{"compound": "Co4Zn9", "space_group": "P21/c, No. 14", "method": "ML-DFT (r2SCAN)", "resistivity at 300 K [μΩ cm]": 25.8}
{"compound": "Ca2Mg5B4", "space_group": "Fmmm, No. 69", "method": "ML-DFT (r2SCAN)", "resistivity at 300 K [μΩ cm]": 21.7}
{"compound": "Y2Co63Ge8", "space_group": "R32, No. 155", "method": "ML-DFT (r2SCAN)", "resistivity at 300 K [μΩ cm]": 41.1}
{"compound": "Ni3PtAl4", "space_group": "I4/mmm", "method": "ML-DFT (r2SCAN)", "resistivity at 300 K [μΩ cm]": 9.1}
{"compound": "ZrTi5C6", "space_group": "C2/m, No. 12", "method": "ML-DFT (r2SCAN)", "resistivity at 300 K [μΩ cm]": 13.8}
{"compound": "HfSiN2", "space_group": "P4/mmm, No. 123", "method": "ML-DFT (r2SCAN)", "resistivity at 300 K [μΩ cm]": 23.1}
{"compound": "LaZnCrCu7", "space_group": "Pmma", "method": "ML-DFT (PBEsol)", "resistivity at 300 K [μΩ cm]": 42.0}
{"compound": "CuFe3Be5", "space_group": "I4mm, No. 107", "method": "ML-DFT (r2SCAN)", "resistivity at 300 K [μΩ cm]": 16.0}
{"compound": "Sc13In3Ga29Fe11", "space_group": "Pma2", "method": "ML-DFT (r2SCAN)", "resistivity at 300 K [μΩ cm]": 92}
{"compound": "Ti4SnC2", "space_group": "Fd-3m, No. 227", "method": "ML-DFT (r2SCAN)", "resistivity at 300 K [μΩ cm]": 39.3}
{"compound": "MnRhTiS4", "space_group": "Cm, No. 8", "method": "ML-DFT (r2SCAN)", "resistivity at 300 K [μΩ cm]": 135}
{"compound": "V3AlC2", "space_group": "P63/mmc, No. 194", "method": "ML-DFT (PBEsol)", "resistivity at 300 K [μΩ cm]": 24.1}
{"compound": "HfAs2 (hafnium diarsenide)", "space_group": "Pnma, No. 62", "method": "ML-DFT (r2SCAN)", "resistivity at 300 K [μΩ cm]": 50}
{"compound": "VFeCo2", "space_group": "Fm-3m, No. 225", "method": "ML-DFT (r2SCAN)", "resistivity at 300 K [μΩ cm]": 20.0}
{"compound": "MgTaTiC", "space_group": "Cmm2, No. 35", "method": "ML-DFT (r2SCAN)", "resistivity at 300 K [μΩ cm]": 23.0}
{"compound": "ZnAu2", "space_group": "I4/mmm, No. 139", "method": "ML-DFT (PBEsol)", "resistivity at 300 K [μΩ cm]": 5.6}